Machine-learning estimates, not calculations

Calculations on Te occupying one O site and the Sr_Ge substitutional defect side by side in quartz-type GeO2 with ML-HSE06 (remark: shallow levels aren't counted) yield a transition level for +1/0 relative to the VBM of 2.47 eV.